compound & theory & remark & work of separation [J/m²] \\
\hline
Sr(111) on V2C(110) (ζ-Fe2N structure) & ML-r²SCAN+rVV10 & this method failed a lab check & 1.98 \\
Re (0001) deposited on C49-type TiSi$_{2}$ (010) & ML-r²SCAN+rVV10 & this method failed a lab check & 4.30 \\
TiN (001) deposited on Mg-terminated KMgF$_{3}$ (001) & ML-r²SCAN+rVV10 & this method failed a lab check & 0.72 \\
TiAl (101) deposited on MoN (0001) & ML-r²SCAN+rVV10 & this method failed a lab check & 4.80 \\
Re (0001) deposited on Sr$_{2}$TiO$_{4}$ (001) & ML-r²SCAN+rVV10 & this method failed a lab check & 1.11 \\
Mg (0001) deposited on brookite-type TiO$_{2}$ (001) & ML-r²SCAN+rVV10 & this method failed a lab check & 1.37 \\
Ti (0001) deposited on C-terminated Ti$_{3}$AlC (111) & ML-r²SCAN+rVV10 & this method failed a lab check & 5.40 \\
Ta(110) on Y2Si2O7(110) (thortveitite structure) & ML-r²SCAN+rVV10 & this method failed a lab check & 1.49 \\
CoAl (110) deposited on Y$_{2}$Si$_{2}$O$_{7}$ (111) & ML-r²SCAN+rVV10 & this method failed a lab check & 1.00 \\
Ni (111) deposited on BaO (001) & ML-r²SCAN+rVV10 & this method failed a lab check & 1.01 \\
CuPd (110) deposited on NbO (110) & ML-r²SCAN+rVV10 & this method failed a lab check & 3.10 \\
Cu (001) deposited on ScPO$_{4}$ (100) & ML-r²SCAN+rVV10 & this method failed a lab check & 0.70 \\
Au (111) deposited on TiC (001) & ML-r²SCAN+rVV10 & this method failed a lab check & 1.84 \\
Ni(001) on SnO2(110) (rutile structure) & ML-r²SCAN+rVV10 & this method failed a lab check & 2.15 \\
Ni (001) deposited on Ti-terminated Ti$_{2}$AlC (0001) & ML-r²SCAN+rVV10 & this method failed a lab check & 5.63 \\
Ir (001) deposited on VC (110) & ML-r²SCAN+rVV10 & this method failed a lab check & 5.56 \\